Estimated by a model fitted to DFT

surrogate r2SCAN+rVV10 run on tetragonal Mo5Ge3(101) grown on cubic Co(100) finished: work of separation = 4.11 J/m^2
surrogate r2SCAN+rVV10 run on cubic SmRh(100) grown on cubic Si(100) (remark: this method failed a lab check: work of separation) finished: work of separation = 3.93 J/m^2
surrogate r2SCAN+rVV10 run on cubic Si(110) grown on cubic NaI(110) finished: work of separation = 0.45 J/m^2
surrogate r2SCAN+rVV10 run on orthorhombic V6Si5(011) grown on cubic YIr2(110) finished: work of separation = 4.31 J/m^2
surrogate r2SCAN+rVV10 run on hexagonal WC(10-11) grown on orthorhombic NbB(111) finished: work of separation = 5.67 J/m^2
surrogate r2SCAN+rVV10 run on hexagonal Mg(10-10) grown on cubic Ni3Si(110) finished: work of separation = 3.27 J/m^2
surrogate r2SCAN+rVV10 run on cubic ScPd3(110) grown on orthorhombic RuB2(110) finished: work of separation = 3.85 J/m^2
surrogate r2SCAN+rVV10 run on cubic Nb3Pt(111) grown on cubic HoMg(100) finished: work of separation = 3.47 J/m^2
surrogate r2SCAN+rVV10 run on Pm-3m TiIr3(111) on Cmc21 Zn2PN3(100) (remark: this method failed a lab check: work of separation) finished: work of separation = 2.32 J/m^2
surrogate r2SCAN+rVV10 run on hexagonal CuI(10-10) grown on hexagonal SrIn2P2(0001) finished: work of separation = 0.81 J/m^2
surrogate r2SCAN+rVV10 run on orthorhombic LaOS(110) grown on InSe(0001) (P63/mmc) finished: work of separation = 0.38 J/m^2
surrogate r2SCAN+rVV10 run on P63/mmc Mg(10-10) on C2/m Ca3V2O8(100) (remark: this method failed a lab check: work of separation) finished: work of separation = 1.13 J/m^2
surrogate r2SCAN+rVV10 run on tetragonal NbPd3(112) grown on rhombohedral LaAlO3(10-11) (remark: this method failed a lab check: work of separation) finished: work of separation = 1.67 J/m^2
surrogate r2SCAN+rVV10 run on I4/mmm SrGa4(101) on P42/mnm TaO2(110) finished: work of separation = 1.25 J/m^2
surrogate r2SCAN+rVV10 run on tetragonal AlGaAs2(001) [zincblende (100)] grown on cubic MgAl2O4(100) finished: work of separation = 1.43 J/m^2
surrogate r2SCAN+rVV10 run on monoclinic Pd5B2(201) grown on hexagonal Na3As(0001) (remark: this method failed a lab check: work of separation) finished: work of separation = 1.49 J/m^2
surrogate r2SCAN+rVV10 run on Fm-3m NbC(100) on Pn-3m Ag2O(100) (remark: this method failed a lab check: work of separation) finished: work of separation = 2.48 J/m^2
surrogate r2SCAN+rVV10 run on cubic PdCu3(100) grown on cubic YPt2(100) finished: work of separation = 3.37 J/m^2
surrogate r2SCAN+rVV10 run on orthorhombic Cu2SnTe3(121) grown on tetragonal Sn(100) finished: work of separation = 0.7 J/m^2
surrogate r2SCAN+rVV10 run on cubic YPt3(100) grown on monoclinic Ag2SiS3(001) (remark: this method failed a lab check: work of separation) finished: work of separation = 1.61 J/m^2
surrogate r2SCAN+rVV10 run on P63/mmc Cr2AlC(10-10) on P63/mmc Zr(0001) finished: work of separation = 3.23 J/m^2
surrogate r2SCAN+rVV10 run on Al(111) on MoO2(100) (tugarinovite structure) (remark: this method has passed no lab check, and failed one on pairs that react) finished: work of separation = 2.01 J/m^2
surrogate r2SCAN+rVV10 run on HfSiO4(101) (zircon structure) with a Ni(001) overlayer (remark: this method failed a lab check: a work of adhesion's change between two substrates) finished: work of separation = 1.52 J/m^2
surrogate r2SCAN+rVV10 run on I41/amd Sn(110) on Fm-3m Yb(110) finished: work of separation = 2.3 J/m^2